Approximate values from a learned model for possibly hypothetical materials (not simulated directly)

We ran ML-r²SCAN+rVV10 on a stack of two MoTe3 monolayers (remark: this method failed a lab check) and found that its interlayer separation energy is 0.357 J m⁻².

We ran ML-r²SCAN+rVV10 with HSE06 band edges on BiOCl (001) (matlockite type) covered by CoAl (110) and found that its n-type barrier height is 0.03 eV.

When TiB/H-terminated diamond (111) is calculated with ML-r2SCAN, the interfacial energy σ is 1.85 J m⁻².

We ran ML-r²SCAN with HSE06's shift on melt-quenched amorphous La0.37Hf0.33Al0.26Si0.04Ox (remark: a learned potential made the glass; this method failed a lab check) and found that its predicted band gap energy by the Tauc method is 5.68 eV.

We ran ML-HSE06+SOC on an Al0.125Ga0.875As0.625P0.375/InxAl1−xP (x = 0.375) heterostructure, pseudomorphic on GaAs(001) (remark: this method failed a lab check) and found that its CBO (In0.375Al0.625P relative to Al0.125Ga0.875As0.625P0.375) is -0.22 eV.

When Co2Ge3S3 [R-3] is calculated with ML-r2SCAN, the clamped-ion dielectric permittivity ε(∞) is 15.9.

We ran ML-r²SCAN+rVV10 on the (010) face of GaBaSb3 [Cc] and found that its ionization potential (IP) is 4.03 eV.

We ran ML-r2SCAN on amorphous Si78Lu11Hf11 oxide (remark: a learned potential made the glass) and found that its zero-frequency dielectric constant is 5.58.

We ran ML-r2SCAN on the a-SiO2/a-HfO2 interface with W–Zr oxide interlayer (cation ratio 50:50, total cation dose 10.9×10¹⁴ cm⁻²) (remark: a learned potential made the glass; this method failed a lab check; the HfO2 is largely crystalline) and found that its threshold-voltage change (ΔV_TH) is -0.150 V.

When Fm-3m PbTe(111) on C2/c Y2GeO5(10-1) is calculated with ML-r²SCAN+rVV10 with HSE06 band edges, the VBO (PbTe relative to Y2GeO5) is 3.58 eV.

When tetragonal MgF2 (110) deposited on cubic BP (111)B, lattice match 2 is calculated with ML-r²SCAN+rVV10 with HSE06 band edges, the VBO (MgF2 relative to BP) is -5.60 eV.

When MgCu2SiS4 [I-42m] is calculated with ML-r2SCAN, the clamped-ion dielectric permittivity ε(∞) is 6.09.

When B dissolved in Al at 450 K is calculated with ML-r2SCAN, the ΔG_seg at grain boundaries is -0.86 eV.

We ran ML-HSE06 on SrCaSiS2O10 [R-3m] and found that its clamped-ion dielectric permittivity ε(∞) is 2.63.

When Ba16TeSe3S12 [P4/ncc] (at T = 300 K) is calculated with ML-r²SCAN+rVV10, the isotopically pure lattice thermal conductivity is 3.03 W/(m·K).

We ran ML-r²SCAN+rVV10 on OsTl2KBr8 [P2/m] and found that its bulk modulus K is 16.5 GPa.